Output of a DFT surrogate for real and hypothetical materials:

Compound, Symmetry, Theory, Real part ε1 of the complex permittivity for 633 nm light
YMg9Ag3, C2/m, ML-r²SCAN, -11.0
Ni12In3Al, Pmmm, ML-r²SCAN, -12.2
Rh2Ir2Y3, C2/m, ML-r²SCAN, 0.8
Pt7Ge3, C2/m, ML-r²SCAN, 5.0
La3Cu3Zn8, Immm, ML-r²SCAN, -9.1
MgCo4Sn6, I-42m, ML-r²SCAN, 14.9
La3FeGa3Ge2, P-62m, ML-r²SCAN, 8.3
RhZrTe4, P2/c, ML-r²SCAN, 7.6
SrAl4BiP2, P4/mmm, ML-r²SCAN, 8.1
YZrFe2P2, P63/mmc, ML-r²SCAN, 2.0
MgTi4N5, C2/m, ML-r2SCAN+rVV10, -3.2
Sc4Zn2Ga3Fe8B16, I4/mmm, ML-r²SCAN, 3.8
Mg2Pt3Ga2, R-3m, ML-r²SCAN, -5.7
Nb4O, I4/mmm, ML-r²SCAN, -3.5
YZrRhIr, P4mm, ML-r²SCAN, -2.0
MgBi5PdPt, P3m1, ML-r²SCAN, -11.9